# Estimates from a network trained on simulations (not calculations)

[ML-r2SCAN+D3] melt-quenched amorphous SiTe₃ (remark: a learned potential made the glass): formation energy = 0.0 eV/atom
[ML-r2SCAN meta-GGA] melt-quenched amorphous Al–Mg–Ta–O (22.6 at.% Al, 12.5 at.% Mg, 5.3 at.% Ta and 59.6 at.% O) (remark: a learned potential made the glass): formation energy = -3.0 eV/atom
[ML-r2SCAN meta-GGA] melt-quenched amorphous Si–Mg–Ti–O–N (28.4 at.% Si, 5.5 at.% Mg, 2.5 at.% Ti, 55.9 at.% O and 7.6 at.% N) (remark: a learned potential made the glass): formation energy = -2.7 eV/atom
[ML-r2SCAN+D3] amorphous silicon-antimony-tellurium-oxygen (19 at.% Si, 8 at.% Sb, 16 at.% Te and 57 at.% O) (remark: a learned potential made the glass): formation energy = -1.9 eV/atom
[ML-r2SCAN+D3] melt-quenched amorphous SiAsSbSe (atomic ratio Si:As:Sb:Se = 15:29:6:50) (remark: a learned potential made the glass): formation energy = -0.2 eV/atom
[ML-r2SCAN meta-GGA] amorphous As45Dy42Mg13 oxide (remark: a learned potential made the glass): formation energy = -2.7 eV/atom
[ML-r2SCAN meta-GGA] melt-quenched amorphous Sr–Si–Al–Ti–O (19.3 at.% Sr, 7.8 at.% Si, 7.8 at.% Al, 6.2 at.% Ti and 58.9 at.% O) (remark: a learned potential made the glass): formation energy = -3.2 eV/atom
[ML-r2SCAN meta-GGA] melt-quenched amorphous Al–Si–Sr–O–N (22.27 at.% Al, 18.14 at.% Si, 0.82 at.% Sr, 35.26 at.% O and 23.51 at.% N) (remark: a learned potential made the glass): formation energy = -2.2 eV/atom
[ML-r2SCAN meta-GGA] amorphous Al60Si23Ti17 oxide (remark: a learned potential made the glass): formation energy = -3.1 eV/atom
[ML-r2SCAN meta-GGA] melt-quenched amorphous Si–Mg–O (29.1 at.% Si, 6.4 at.% Mg and 64.5 at.% O) (remark: a learned potential made the glass): formation energy = -2.9 eV/atom
[ML-r2SCAN+D3] melt-quenched amorphous GeSbS (atomic ratio Ge:Sb:S = 37:8:55) (remark: a learned potential made the glass): formation energy = -0.2 eV/atom
[ML-r2SCAN meta-GGA] amorphous Sb72La28 oxide (remark: a learned potential made the glass): formation energy = -2.2 eV/atom
[ML-r2SCAN meta-GGA] amorphous Si52Mo34Sr14 oxynitride with 36% N (remark: a learned potential made the glass): formation energy = -2.1 eV/atom
[ML-r2SCAN meta-GGA] amorphous Mg49Si30La16Al5 oxide (remark: a learned potential made the glass): formation energy = -3.1 eV/atom
[ML-r2SCAN meta-GGA] melt-quenched amorphous Si–Y–Nb–O–N (21.5 at.% Si, 14.1 at.% Y, 3.5 at.% Nb, 37.2 at.% O and 23.8 at.% N) (remark: a learned potential made the glass): formation energy = -2.5 eV/atom
[ML-r2SCAN meta-GGA] melt-quenched amorphous Al–Si–Ti–O (26.8 at.% Al, 6.4 at.% Si, 4.5 at.% Ti and 62.2 at.% O) (remark: a learned potential made the glass): formation energy = -3.1 eV/atom